Neural-network predictions for possibly hypothetical materials (not simulated directly).

Q: What does ML-r²SCAN give for Rh2Si in contact with N-terminated diamond(111)?
A: The interface energy is 4.97 J/m².

Task: estimate the ML-r²SCAN result for ErAu in contact with Ge(001).
Answer: interface energy 0.07 J/m²

Q: What does ML-r²SCAN+rVV10 give for amorphous La63Ca37 oxide (remark: a learned potential made the glass)?
A: The density is 5.16 g/cm³.

Task: estimate the ML-r²SCAN result for ZrAl14Ga10SnO36 [C2, #5].
Answer: bulk modulus 167 GPa